However they are worded, all statements below give machine-learned estimates of the named method's results, not calculations or measurements. Some random noise has been added.

Evaluating the dopant segregation energy for the HfNi2Si2/Si(001) heterointerface hosting Zn occupying one Si site (remark: an idealized interface) with surrogate r2SCAN gives -1.8 eV.
[surrogate r2SCAN] The film-substrate work of separation (including relaxation, with the impurity remaining on the surface where it is more stable) for an overlayer of Bi(0001) on fluorite-type ThO2(111) with B at a dose of 1.2e15 cm^-2 at the buried interface (remark: not checked against measurements) is 0.4 J/m2.
The short answer is that the surrogate r2SCAN segregation energy (negative when the best interface site is more stable than a site inside the semiconductor) for an extra vanadium atom between lattice sites sitting between the CuGa2 (relaxed from COD 1524302) film and the Ge(110) surface (remark: an idealized interface) is -3.0 eV.
System: the Zr_i defect located at the SiGe(001)/LuSi boundary (remark: an idealized interface); functional: surrogate r2SCAN; segregation energy per dopant atom: about -1.19 eV.
The value we adopt for the surrogate r2SCAN bulk-to-interface transfer energy (dopant energy at the best interface site minus that in the semiconductor) of one C atom in an interstitial position at the junction of NiGe and Ge(111) (remark: an idealized interface) is -1.6 eV.
The surrogate HSE06 number for the binding energy (cost of moving the two defects far apart, all species neutral) of the first-neighbour pair formed by one Te atom in place of a host N atom and interstitial Nb in GaN (P63mc) is about 0.2 eV.
